- Ba2MnCrO6 (C2/m): ML-r2SCAN+U energy separation to the next valence band of the same spin 0.06 eV